Formula & Space group & Case & Theory & E_f (close antisite pair) [eV] \\
\hline
La6MgCu & I4/mmm & interchange of one Mg atom and one Cu atom, charge: 0 & ML-r2SCAN & -0.04 \\
Li10Zn4O9 & P42/nmc & Li and Zn on each other's sites, charge: 0 & ML-r2SCAN & 0.66 \\
Ac2Si2O7 & P21/c & interchange of one Ac atom and one Si atom, charge: 0 & ML-r2SCAN & 5.39 \\
Y4GeSe4 & Cm & interchange of one Ge atom and one Se atom, charge: 0 & ML-r2SCAN+rVV10 & 1.82 \\